Machine-learning estimates, not calculations

P6<sub>3</sub>/mmc TiSe(10-10) deposited on I4<sub>1</sub>/amd MoB(001) | ML-r2SCAN+rVV10 | work of separation: 2.33 J/m²
R-3m RbTmS<sub>2</sub>(10-14) deposited on I4/mcm RbN<sub>3</sub>(112) | ML-r2SCAN+rVV10 | work of separation: 0.42 J/m²